Within ML-hybrid DFT (HSE06), LaSF (space group P63/mmc) is found to have an electronic permittivity of 4.8.